Properties predicted by machine learning for real and hypothetical materials

ML-r2SCAN gives LaMgPd (P$\bar{6}$2m) an elastic stiffness constant C$_{11}$ of 87 GPa.